Estimated by a model fitted to DFT

crystal & functional & remark & result \\
\hline
B-terminated TaB$_{2}$(0001) (aluminium diboride type) with a Ca(001) overlayer & ML-predicted r2SCAN+rVV10 & this method has passed no lab check, and failed one on pairs that react & work of separation (WoS) 2.9 J m-2 \\
Pna21 LiB3O5(100) on Pa-3 MgTe2(110) & ML-predicted r2SCAN+rVV10 & - & work of interfacial separation 0.7 J m-2 \\
monoclinic CuAl(001)/orthorhombic Zr$_{3}$AlN(001) stack & ML-predicted r2SCAN+rVV10 & - & work of interfacial separation 3.2 J m-2 \\
Pm-3m ZrIr3(100) on Cmcm Sr3Sn2O7(100) & ML-predicted r2SCAN+rVV10 & this method failed a lab check: work of separation & work of interfacial separation 2.3 J m-2 \\
P43212 Y2Ge2O7(001) on R-3m AgInO2(01-12) & ML-predicted r2SCAN+rVV10 & - & work of interfacial separation 1.1 J m-2 \\
hexagonal ZrNi$_{3}$(0001)/orthorhombic PbO(100) stack & ML-predicted r2SCAN+rVV10 & this method failed a lab check: work of separation & work of interfacial separation 1.3 J m-2 \\
cubic VH$_{2}$(111)/orthorhombic TiGe$_{2}$(111) stack & ML-predicted r2SCAN+rVV10 & - & work of interfacial separation 1.8 J m-2 \\
tetragonal Cu$_{2}$ZnSiTe$_{4}$(110)/cubic AlAs(110) stack & ML-predicted r2SCAN+rVV10 & - & work of interfacial separation 0.9 J m-2 \\
hexagonal Ti$_{3}$SiC$_{2}$(0001)/cubic Cu(100) stack & ML-predicted r2SCAN+rVV10 & - & work of interfacial separation 4.3 J m-2 \\
cubic TmIn$_{3}$(110)/orthorhombic Au$_{2}$O$_{3}$(010) stack & ML-predicted r2SCAN+rVV10 & this method failed a lab check: work of separation & work of interfacial separation 4.1 J m-2 \\
orthorhombic Ta$_{5}$B$_{6}$(010)/tetragonal AgYTe$_{2}$(001) stack & ML-predicted r2SCAN+rVV10 & this method failed a lab check: work of separation & work of interfacial separation 1.1 J m-2 \\
cubic LaMg(100)/orthorhombic PtGeSe(010) stack & ML-predicted r2SCAN+rVV10 & this method failed a lab check: work of separation & work of interfacial separation 2.2 J m-2 \\
P21/m HfTe3(001) on R-3m SmSI(0001) & ML-predicted r2SCAN+rVV10 & this method failed a lab check: work of separation & work of interfacial separation 0.2 J m-2 \\
P6/mmm ThIr5(0001) on Fm-3m Ir(111) & ML-predicted r2SCAN+rVV10 & - & work of interfacial separation 5.5 J m-2 \\
monoclinic Pd$_{7}$Se$_{2}$(10$\bar{1}$)/tetragonal ZnGa$_{2}$S$_{4}$(100) stack & ML-predicted r2SCAN+rVV10 & this method failed a lab check: work of separation & work of interfacial separation 1.4 J m-2 \\
OsB$_{2}$(110) (ruthenium diboride type) with an Al$_{3}$Sc(111) overlayer & ML-predicted r2SCAN+rVV10 & this method has passed no lab check, and failed one on pairs that react & work of separation (WoS) 3.3 J m-2 \\
cubic SrPd$_{2}$(100)/hexagonal Os(0001) stack & ML-predicted r2SCAN+rVV10 & - & work of interfacial separation 3 J m-2 \\
Fd-3m PrMg2(111) on R-3m Y2C(10-14) & ML-predicted r2SCAN+rVV10 & - & work of interfacial separation 1.5 J m-2 \\
Im-3m V(100) on Pm-3m BaNbO3(100) & ML-predicted r2SCAN+rVV10 & - & work of interfacial separation 4.2 J m-2 \\
monoclinic NbSe$_{3}$(10$\bar{1}$)/monoclinic Ta$_{2}$O$_{5}$(110) stack & ML-predicted r2SCAN+rVV10 & this method failed a lab check: work of separation & work of interfacial separation 0.4 J m-2 \\
Cmc21 Si2N2O(100) on R-3m Sb2Te2Se(0001) & ML-predicted r2SCAN+rVV10 & - & work of interfacial separation 0.7 J m-2 \\
Sc(0001) on TiSi2(001) (C54 structure) & ML-predicted r2SCAN+rVV10 & this method has passed no lab check, and failed one on pairs that react & work of separation (WoS) 3.4 J m-2 \\
tetragonal Fe$_{2}$B(001)/tetragonal Nb$_{5}$Se$_{4}$(100) stack & ML-predicted r2SCAN+rVV10 & - & work of interfacial separation 2.1 J m-2 \\
cubic NdTe(100)/orthorhombic LaBO$_{3}$(101) stack & ML-predicted r2SCAN+rVV10 & this method failed a lab check: work of separation & work of interfacial separation 0.7 J m-2 \\